Estimates, from a fitted model

# ML-estimated bandgap [eV]
PrH3: 2.2
TiBr0.1Cl2.9: 1.8
AgLa$_3$As$_2$Se$_2$: 0.9
KAg3S2: 1.3
NaBiP$_4$O$_{12}$: 4.6
V$_3$Bi(BaO$_4$)$_3$: 2.7
P$_{0.96}$Ta$_{0.04}$F$_5$: 7.1
K$_{1.2}$ZnAg$_{0.8}$S$_2$ (potassium zinc silver sulfide): 2.9